Predictions of a model fitted to DFT for real and hypothetical materials (not simulated directly)

According to ML-r2SCANh, KRb3Lu4S8 (space group P3m1) (remark: without LO-TO splitting) has a top zone-centre optical mode of 317 1/cm.

According to ML-r2SCAN, IrSi3P3 (space group P1) (remark: without LO-TO splitting) has a top zone-centre optical mode of 531 1/cm.

At the ML-r2SCAN+U level, Ba2Cr2Zr4O13 (space group C2/m) (remark: without LO-TO splitting) shows a top zone-centre optical mode of 786 1/cm.

According to ML-r2SCAN+rVV10, HoBiIn2O6 (space group Pmc21) (remark: without LO-TO splitting) has a top zone-centre optical mode of 628 1/cm.

At the ML-r2SCAN level, Mg2Nb2HgPt3S11 (space group Cmc21) (remark: without LO-TO splitting) shows a top zone-centre optical mode of 441 1/cm.

At the ML-r2SCAN+U level, Mg3Tl4Fe2Cl17 (space group Ibam) (remark: without LO-TO splitting) shows a top zone-centre optical mode of 362 1/cm.

According to ML-r2SCAN0, Ba2ScVO6 (space group Fm-3m) (remark: without LO-TO splitting) has a top zone-centre optical mode of 764 1/cm.

At the ML-r2SCAN level, Ac4Bi2O9 (space group P1) (remark: without LO-TO splitting) shows a top zone-centre optical mode of 601 1/cm.

According to ML-r2SCAN+rVV10, Li2AgYI6 (space group I4/mmm) (remark: without LO-TO splitting) has a top zone-centre optical mode of 248 1/cm.

At the ML-r2SCAN level, La6RhZn2 (space group P-62m) (remark: without LO-TO splitting) shows a top zone-centre optical mode of 134 1/cm.

At the ML-r2SCAN+rVV10 level, Li2BaCa2Ge2Te4Se2 (space group R-3m) (remark: without LO-TO splitting) shows a top zone-centre optical mode of 338 1/cm.

According to ML-r2SCAN+U, GaV3O9 (space group Cc) (remark: without LO-TO splitting) has a top zone-centre optical mode of 1049 1/cm.